About these data: all values are estimated by a machine-learned model of the named method and are neither calculated nor measured. Some random noise has been added.

The ML-predicted HSE06 functional places the neutral complex binding energy for O occupying one Si site as a nearest neighbour of substitutional Co on the Ge site in SiGe at 1.8 eV.
The total binding energy (neutral cluster relative to all its separate neutral parts, positive if bound) obtained with ML-predicted HSE06 for the vacancy-dopant cluster N2Be2V in silicon is 7.8 eV.
Method: ML-predicted HSE06; property: pairwise binding energy; structure: Ge (Fd-3m) containing Zr at an interstitial site and W at a site normally held by Ge as nearest neighbours (remark: all defects neutral); value: about 2.1 eV.
The ML-predicted HSE06 neutral-state binding energy for the nearest-neighbour pair of Mn on a host lattice site and a substitutional Hf atom in Ge is 1.32 eV.
ML-predicted HSE06 overall cluster binding energy (all species neutral, positive when more stable than the fully separated parts) for a dopant-vacancy complex of composition Be4V in germanium: 2.7 eV.
For the first-neighbour pair formed by Br on the Si sublattice and one Y atom in place of a host Si atom in SiGe (F-43m), ML-predicted HSE06 gives the neutral binding energy (referenced to the two isolated neutral defects, positive if pairing is favoured) as about 1.80 eV.
The pairing energy (isolated neutral defects minus neutral pair, positive if bound) obtained with ML-predicted HSE06 for the Zn interstitial with a substitutional Ba atom as its nearest neighbour in silicon is 2.89 eV.
